At the ML-DFT (r2SCAN) level, BeAu2SiS4 [I41/amd] shows an effective mass (holes) of 0.65 mₑ.
According to ML-DFT (r2SCAN), Cd3Si4As12P3 [P1] has an effective mass (holes) of 1.01 mₑ.
According to ML-r2SCAN+rVV10, USn2S4 [Pbam] has an effective mass (holes) of 2.56 mₑ.
At the ML-DFT (r2SCAN) level, Cs3Ta3Si2O13 [P-62c] shows an effective mass (holes) of 6.5 mₑ.